# ML estimates for materials that may not exist

Formula; Space group; System; Method; Result
GaAlN2; #33; Al_Ga + Ga_Al antisite pair, charge: 0; ML-r2SCAN meta-GGA; ΔE for site exchange of a nearby atom pair 0.10 eV
Sr4Al3In; #217; -; ML-r2SCAN meta-GGA; shear modulus G 20.0 GPa